Estimated by a model fitted to DFT

Formula & Space group & Case & Theory & Result \\
\hline
wurtzite AlN & P63mc & Mn replacing an Al atom beside an As_N substitution & estimated HSE06 & binding energy (positive if they attract) (between neutral defects) 1.03 eV \\
2H-MoS2 & P63/mmc & Li on Mo's site next to interstitial Mo & ML-HSE06 & binding energy of the neutral pair 4.25 eV \\